Values estimated by a neural network for materials that may not exist.

compound, symmetry, method, result
BaSc2Se4, No. 63, ML-DFT-r2SCAN, valence-band hole effective mass 0.70 m_e
Mg4Zn2Co2MoO11, P-1, ML-r2SCAN+U, valence-band hole effective mass 5.8 m_e
Sb4TeRu4S3, No. 198, "ML-r2SCAN+D4, without spin-orbit coupling, averaged at 300 K", mean hole effective mass mh* 1.36 m_e
K4RbReO6, No. 12, ML-DFT-r2SCAN, valence-band hole effective mass 10.8 m_e
LaAsO4, No. 12, ML-DFT-r2SCAN, valence-band hole effective mass 4.1 m_e
K3In2AlO6, No. 12, ML-DFT-r2SCAN, valence-band hole effective mass 3.5 m_e
CdNbO3F, No. 12, ML-DFT-r2SCAN, valence-band hole effective mass 5.2 m_e
Zr6SbCl14, No. 64, ML-DFT-r2SCAN, valence-band hole effective mass 3.5 m_e
Tm2AlHg2AuS7, No. 15, ML-DFT-r2SCAN, valence-band hole effective mass 1.25 m_e
Ba3UN4, No. 42, ML-DFT-r2SCAN, valence-band hole effective mass 1.04 m_e
V2Mo2O11, No. 157, ML-r2SCAN+rVV10, valence-band hole effective mass 3.2 m_e
ZnHfIrO6, P-31c, ML-DFT-r2SCAN, valence-band hole effective mass 3.02 m_e
Na2Mg2VPO8, C2/c, ML-DFT-r2SCAN, valence-band hole effective mass 8.3 m_e
PdF5, No. 4, ML-r2SCAN+U+rVV10, valence-band hole effective mass 9.3 m_e
LiMgZnInO4, No. 2, ML-DFT-r2SCAN, valence-band hole effective mass 2.45 m_e
Cu2CdS4, I41/a, "ML-r2SCAN, averaged at 300 K, over all directions", mean hole effective mass mh* 1.60 m_e